The numbers that follow are not calculations or measurements: all are machine-learned estimates of what the specified method would give. Some random noise has been added.

In estimated r2SCAN meta-GGA, the separation energy per unit area (after relaxation, impurity kept on the side that minimizes the energy) associated with corundum-structured Al2O3(11-20) covered first with a sheet density of 9.4e14 boron atoms per cm² and then with Cu(111) (remark: not checked against measurements) is 0.73 J/m².
Using estimated r2SCAN meta-GGA, we find that the dopant segregation energy (positive if the dopant prefers the semiconductor interior to every interface site) for substitutional nitrogen on the Si site in the interfacial region of YRh/Si(111) (remark: an idealized interface) is about -2.8 eV.
The table lists the estimated r2SCAN meta-GGA segregation energy (best interface site versus semiconductor bulk, negative values favour pile-up) for the oxygen interstitial at the interface between Hf3Si2 and Si(001) (remark: an idealized interface) as -1.72 eV.
For the E_bind for neutral pair from neutral constituents (positive = bound) of the Al_{i}-C_{i} associate in zinc-blende SiGe (an ordered alloy), estimated HSE06 hybrid DFT yields 1.97 eV.
Our estimated HSE06 hybrid DFT estimate of the association energy (neutral pair from neutral constituents, positive means attraction) for a nearest-neighbor As_{Hf}–V_{O} pair in monoclinic HfO₂ is 2.27 eV.
The estimated r2SCAN+rVV10 relaxed separation work (lower of the values for leaving the impurity on the film or on the substrate) for In(101) on TiSi-terminated Ti5Si3(0001) with 0.31 ML of nitrogen where the two meet (remark: this method has passed no lab check, and failed one on pairs that react) is about 1.5 J/m².
If estimated HSE06 hybrid DFT is used for a complex of one manganese atom adsorbed on the sheet and bromine occupying one S site at nearest-neighbour separation in single-layer MoS2, the resulting binding energy (drop in energy from two distant neutral defects to one neutral pair) is 2.0 eV.
System: Ga (α-gallium) on Si(001) with an extra tungsten atom between lattice sites at the interface (remark: an idealized interface); functional: estimated r2SCAN meta-GGA; interfacial dopant segregation energy: -1.7 eV.
